Within ML-r2SCAN+rVV10, a pair of Ir_Cs and Cs_Ir antisite defects in Cs2Ir3Sb3 in No. 31 (charge: 0) is found to have an energy to exchange two nearby atoms of 3.93 eV.
A pair of Sr_Cl and Cl_Sr antisite defects in Sr2ScO3Cl in No. 113 (charge: 0) was studied in ML-r2SCAN meta-GGA, where its energy to exchange two nearby atoms equals 5.51 eV.
A pair of Zn_Mo and Mo_Zn antisite defects in MoZnB in No. 63 (charge: 0) was studied in ML-r2SCAN meta-GGA, where its energy to exchange two nearby atoms equals 3.19 eV.
Within ML-r2SCAN meta-GGA, a pair of Cu_Si and Si_Cu antisite defects in Y2Cu3Si5 in No. 72 (charge: 0) is found to have an energy to exchange two nearby atoms of 0.51 eV.
A pair of Ac_Ni and Ni_Ac antisite defects in Ac2Ni in No. 164 (charge: 0) was studied in ML-r2SCAN+rVV10, where its energy to exchange two nearby atoms equals 3.52 eV.
Within ML-r2SCAN meta-GGA, a pair of Au_Si and Si_Au antisite defects in LaSiB2Mo6Au2 in No. 3 (charge: 0) is found to have an energy to exchange two nearby atoms of 0.69 eV.
Within ML-r2SCAN meta-GGA, Ca and Sn on each other's sites in Ca6SnO8 in Fm-3m (charge: 0) is found to have an energy to exchange two nearby atoms of 2.19 eV.
A pair of Y_Pd and Pd_Y antisite defects in Rb3YAs5PdRuO14 in No. 11 (charge: 0) was studied in ML-r2SCAN meta-GGA, where its energy to exchange two nearby atoms equals 2.76 eV.
Sr and Y on each other's sites in SrYO3 in C2/m (charge: 0) was studied in ML-r2SCAN meta-GGA, where its energy to exchange two nearby atoms equals 0.99 eV.
A pair of Pt_S and S_Pt antisite defects in PtS2 in No. 166 (charge: 0) was studied in ML-r2SCAN+rVV10, where its energy to exchange two nearby atoms equals 3.45 eV.
A pair of B_Ca and Ca_B antisite defects in Ca6B7O16 in No. 220 (charge: 0) was studied in ML-r2SCAN meta-GGA, where its energy to exchange two nearby atoms equals 4.36 eV.
A pair of Sr_Mn and Mn_Sr antisite defects in SrMn4S8 in No. 166 (charge: 0) was studied in ML-r2SCAN meta-GGA, where its energy to exchange two nearby atoms equals 2.19 eV.
Within ML-r2SCAN meta-GGA, a pair of Sb_Sn and Sn_Sb antisite defects in Sb12SnO20 in No. 197 (charge: 0) is found to have an energy to exchange two nearby atoms of 0.39 eV.
A pair of Ru_Pd and Pd_Ru antisite defects in Ru7PdBi8 in No. 2 (charge: 0) was studied in ML-r2SCAN meta-GGA, where its energy to exchange two nearby atoms equals 0.09 eV.
A pair of Ni_Mg and Mg_Ni antisite defects in YNi2Mg2 in No. 129 (charge: 0) was studied in ML-r2SCAN meta-GGA, where its energy to exchange two nearby atoms equals 0.95 eV.
Mn and C on each other's sites in MoMnC in P21/c (charge: 0) was studied in ML-r2SCAN meta-GGA, where its energy to exchange two nearby atoms equals 3.77 eV.
Within ML-r2SCAN meta-GGA, a pair of As_C and C_As antisite defects in CaAsC in No. 187 (charge: 0) is found to have an energy to exchange two nearby atoms of 3.36 eV.
Within ML-r2SCAN meta-GGA, a pair of Tl_Ni and Ni_Tl antisite defects in TlNiUS3 in No. 63 (charge: 0) is found to have an energy to exchange two nearby atoms of 2.09 eV.
The Sr–V exchange defect in Sr3VSe5 in No. 62 (charge: 0) was studied in ML-r2SCAN meta-GGA, where its energy to exchange two nearby atoms equals 3.12 eV.
A pair of Al_Ga and Ga_Al antisite defects in Ga7AlAs8 in No. 216 (charge: 0) was studied in ML-r2SCAN meta-GGA, where its energy to exchange two nearby atoms equals -0.05 eV.
Within ML-r2SCAN meta-GGA, Mg and Cr on each other's sites in Mg3Cr2Ru in P213 (charge: 0) is found to have an energy to exchange two nearby atoms of 0.43 eV.
A pair of Ni_In and In_Ni antisite defects in D019 Ni3In (charge: 0) was studied in ML-r2SCAN meta-GGA, where its energy to exchange two nearby atoms equals 1.19 eV.
A pair of Al_Ir and Ir_Al antisite defects in IrAl in No. 221 (charge: 0) was studied in ML-r2SCAN meta-GGA, where its energy to exchange two nearby atoms equals 4.41 eV.
Within ML-r2SCAN meta-GGA, a pair of Si_Au and Au_Si antisite defects in Nb5Au2Si4 in No. 55 (charge: 0) is found to have an energy to exchange two nearby atoms of 1.19 eV.